Task: estimate the ML-HSEsol result for ZnMg3Te4 (P-43m, #215).
Answer: high-frequency dielectric constant 5.53